## amorphous Si60Y20Ta20 oxynitride with 36% N
ML-DFT (r2SCAN) results
remark: a learned potential made the glass
formation energy: -2.35 eV/atom